1. ZnV12In7 in R-3: ML-DFT (r2SCAN) estimated electronic band gap 0.00 eV
2. Ca3Hg4Ir5O18 in R3m: ML-DFT (r2SCAN) estimated electronic band gap 0.00 eV